Estimated by a model fitted to DFT

estimated r²SCAN+rVV10 predicts that W2B(101) grown on Cd(10-10) has an interfacial work of separation of 2.6 J m-2.

estimated r²SCAN+rVV10 gives CaZn2P2(10-11) grown on PbS(111) an interfacial work of separation of 0.4 J m-2.

estimated r²SCAN+rVV10 gives Mo(110) on Y2Si2O7(111) (remark: this method failed a lab check: a work of adhesion's change between two substrates) an interfacial work of separation of 1.2 J m-2.

estimated r²SCAN+rVV10 gives IrO2(110) grown on RuB2(001) an interfacial work of separation of 2.4 J m-2.

estimated r²SCAN+rVV10 gives CuScS2(11-20) grown on HfSiO4(100) an interfacial work of separation of 0.8 J m-2.

estimated r²SCAN+rVV10 predicts that Sn(101) grown on BaPdS2(010) (remark: this method failed a lab check: work of separation) has an interfacial work of separation of 0.8 J m-2.

estimated r²SCAN+rVV10 gives P6/mmm HfB2(10-11) on F-43m GaSb(111)A (remark: this method failed a lab check: work of separation) an interfacial work of separation of 1.8 J m-2.

estimated r²SCAN+rVV10 predicts that ZrIr3(111) grown on orthorhombic BaTiO3(100) (remark: this method failed a lab check: work of separation) has an interfacial work of separation of 2 J m-2.

estimated r²SCAN+rVV10 predicts that CrB4(101) grown on LaMg(110) has an interfacial work of separation of 3.1 J m-2.

estimated r²SCAN+rVV10 predicts that Ag(001) on AlN(10−10) (remark: this method failed its lab check) has an interfacial work of separation of 1.5 J m-2.

estimated r²SCAN+rVV10 gives Nb(110) grown on ZrRh3(110) an interfacial work of separation of 5 J m-2.

estimated r²SCAN+rVV10 gives Fm-3m Co2FeAl(100) on P42/mnm MgH2(100) (remark: this method failed a lab check: work of separation) an interfacial work of separation of 2.1 J m-2.

estimated r²SCAN+rVV10 predicts that AlGaN2(010) [wurtzite (10-10)] grown on Cu2MgSiS4(110) has an interfacial work of separation of 0.9 J m-2.

estimated r²SCAN+rVV10 predicts that R-3m As(0001) on C2/m Ni3Sn4(100) has an interfacial work of separation of 1.4 J m-2.

estimated r²SCAN+rVV10 predicts that LaGa2(10-11) grown on Fe(100) has an interfacial work of separation of 2.8 J m-2.

estimated r²SCAN+rVV10 predicts that Fm-3m Au(111) on Im-3m K(111) has an interfacial work of separation of 1.4 J m-2.

estimated r²SCAN+rVV10 gives I4/mcm Pt3Ge(211) on Pm-3m ScRh3(111) an interfacial work of separation of 3.9 J m-2.

estimated r²SCAN+rVV10 predicts that Nb3Pt(110) grown on Lu2WO6(101) (remark: this method failed a lab check: work of separation) has an interfacial work of separation of 2.8 J m-2.

estimated r²SCAN+rVV10 predicts that YbIn(111) grown on LiPd(0001) has an interfacial work of separation of 2.5 J m-2.

estimated r²SCAN+rVV10 gives TiSi(110) grown on RbLuO2(10-14) (remark: this method failed a lab check: work of separation) an interfacial work of separation of 1.2 J m-2.

estimated r²SCAN+rVV10 predicts that Pnma CoB(001) on Pm-3m LaSn3(111) has an interfacial work of separation of 2.8 J m-2.

estimated r²SCAN+rVV10 gives Fm-3m Ag(110) on F-43m AlAs(100) (remark: this method failed a lab check: work of separation) an interfacial work of separation of 1.5 J m-2.

estimated r²SCAN+rVV10 predicts that Ge(110) grown on ZnSiAs2(110) has an interfacial work of separation of 2.1 J m-2.

estimated r²SCAN+rVV10 gives TaGe2(10-11) grown on Ag(110) an interfacial work of separation of 1.9 J m-2.